Estimated by a model fitted to DFT

{"compound": "manganese antimonide (10-10)/rhodium silicide (110) interface", "method": "ML-predicted r2SCAN+rVV10", "work of separation [J m-2]": 1.85}